Estimated by a model fitted to DFT

| crystal | theory | remark | ideal work of separation [J/m²] |
|---|---|---|---|
| Fm-3m Al(110) on Fd-3m CoAl2O4(100) | ML-estimated r2SCAN+rVV10 | this method failed a lab check: work of separation | 2.15 |
| cubic RhSi(100)/rhombohedral PdCoO2(01-12) interface | ML-estimated r2SCAN+rVV10 | - | 2.01 |
| β-ZrMo2O8(11-1)/trigonal ZrS2(0001) interface | ML-estimated r2SCAN+rVV10 | - | 0.26 |
| monoclinic CuAl(001)/orthorhombic Pd2B(010) interface | ML-estimated r2SCAN+rVV10 | - | 2.79 |
| chalcopyrite CuBS2(110)/SiO2(101) (I-42d) interface | ML-estimated r2SCAN+rVV10 | - | 1.2 |
| I4122 CdAs2(100) on P63/mmc GaS(0001) | ML-estimated r2SCAN+rVV10 | - | 0.35 |
| CsCl-type HoRh(100)/orthorhombic YCuS2(100) interface | ML-estimated r2SCAN+rVV10 | this method failed a lab check: work of separation | 2.1 |
| orthorhombic YFeO3(001)/cubic SrTiO3(110) interface | ML-estimated r2SCAN+rVV10 | - | 3.06 |